| compound | symmetry | system | functional | remark | ionization potential (IP) [eV] |
|---|---|---|---|---|---|
| hexagonal Na3 Nb1 S4(11-20) surface | P-6 | from the bulk band edges | ML-DFT-HSE06 | - | 5.19 |
| monoclinic Hf2 Mg3 N6 Zr1(131) surface | C2/m | from the bulk band edges | ML-DFT-r2SCAN | - | 4.29 |
| monoclinic I3 O9 Tb1(100) surface | P21/c | from the bulk band edges | ML-DFT-r2SCAN | 4f levels left out | 7.59 |
| KOH | Cmc21 | (010) surface, from the bulk band edges | ML-DFT-HSE06 | - | 4.80 |
| triclinic H20 Li1 Mn18 N4 Te6(11-1) surface | P-1 | from the bulk band edges | ML-DFT-HSE06 | - | 4.94 |
| Rb2BeH4 | Pnma | (001) surface, from the bulk band edges | ML-DFT-HSE06 | - | 5.08 |
| stannite CuZn2InSe4(101) surface | - | from the bulk band edges | ML-DFT-HSE06 | - | 5.87 |
| monoclinic Bi3 Co3 O15 P1 V2(10-1) surface | P21/c | from the bulk band edges | ML-r2SCAN+U | - | 6.25 |
| tetragonal Cl10 K4 O1 Pt2(001) surface | I4/mmm | from the bulk band edges | ML-r2SCAN+rVV10 | - | 6.01 |
| cubic Mg1 O6 Sr2 Te1(211) surface | Fm-3m | from the bulk band edges | ML-DFT-r2SCAN | - | 5.75 |
| GaTiTaO6 | P42nm | (110) surface, from the bulk band edges | ML-DFT-r2SCAN | - | 7.73 |
| Ba2CdGeSe2S2 | C2 | (201) surface, from the bulk band edges | ML-DFT-r2SCAN | - | 4.44 |
| monoclinic Ge1 Se1 Te1(001) surface | P21/c | from the bulk band edges | ML-DFT-HSE06 | - | 5.63 |
| tetragonal B2 Ca2 O7 Si1(102) surface | P-421m | from the bulk band edges | ML-DFT-HSE06 | - | 7.45 |
| monoclinic H17 Mg6 Mn2 Pr1(100) surface | C2 | from the bulk band edges | ML-DFT-HSE06 | 4f levels left out | 4.95 |
| Mg2CuO3 | Immm | (101) surface, from the bulk band edges | ML-DFT-HSE06 | - | 4.96 |